According to ML-r2SCAN+rVV10 with HSE06 band edges, a Fe(110)/zabuyelite-type Li2CO3(001) stack has a barrier height ΦBn of 3.5 eV.
At the ML-r2SCAN+rVV10 with HSE06 band edges level, the TaB2(10-11)/GaF3(10-14) contact (remark: this method failed a lab check) shows a barrier height ΦBn of 1.8 eV.
According to ML-r2SCAN+rVV10 with HSE06 band edges, 1L phosphorene/As(01-12) (remark: this method failed a lab check) has a barrier height ΦBn of 0.6 eV.
At the ML-HSE06 + spin-orbit coupling level, Zn0.4375Mg0.5625Te/Hg0.0625Cd0.9375S0.25Se0.75 on ZnTe(001) (remark: this method failed a lab check) shows an electron barrier from Zn0.4375Mg0.5625Te into Hg0.0625Cd0.9375S0.25Se0.75 of -1.6 eV.
According to ML-r2SCAN+rVV10, W2C(010)/Hf3AlN(001) (remark: this method failed a lab check) has a work of separation (WoS) of 4.7 J m-2.
At the ML-r2SCAN+U level, nickel vanadium oxide (Ni2V2O7) in Fdd2, no. 43 shows a compression modulus of 103 GPa.
According to ML-r2SCAN with HSE06 band edges, a substitutional La impurity at the Hg site in mercury beryllium selenide (HgBe2Se3) in Fdd2, no. 43 (remark: further charges may be stable) has an ε(0/1+) − Ev of 2.3 eV.
At the ML model of a dielectric-dependent hybrid + spin-orbit coupling level, the interface of BiAlxSc1−xO3 (x = 0.75) with BiAlO3, strained to BiAlO3 (001) (remark: this method failed a lab check) shows an electron barrier from BiAl0.75Sc0.25O3 into BiAlO3 of -0.3 eV.
At the ML-r2SCAN+rVV10 level, P42/mnm TiO2(100) on Fm-3m YN(100) (remark: this method failed a lab check) shows a work of separation (WoS) of 0.7 J m-2.
According to ML-r2SCAN+rVV10, Fm-3m PaAs(100) on Pnma GeSe(001), fit 2 (remark: this method failed a lab check) has a work of separation (WoS) of 1.1 J m-2.
According to an ML model of a dielectric-dependent hybrid + spin-orbit coupling, YScO3/NaNbO3 on NaTa0.25Nb0.75O3(001) (remark: this method failed a lab check) has a hole barrier from YScO3 into NaNbO3 of 0.1 eV.
At the ML-r²SCAN level, the (110) face of magnesium tungsten oxide (Mg4WO7) in F-43m, no. 216 shows an ionization potential (IP) of 6.1 eV.
At the ML-r²SCAN level, scandium gold silicide (Sc3Au7Si4) in Immm, no. 71 shows a shear modulus G of 40 GPa.
According to ML-r²SCAN, BaY2In2SnSe9 in Pmn2_1, no. 31 has a static k value of 14.
At the ML-r2SCAN+U level, zinc nickel iron oxide (Zn5Ni24FeO30) in C2/m, no. 12 shows a mh of 14 mₑ.
At the ML-r²SCAN level, hafnium tungsten boride (Hf44WB90) in Cmmm, no. 65 shows a free-carrier plasma frequency of 3.3 eV.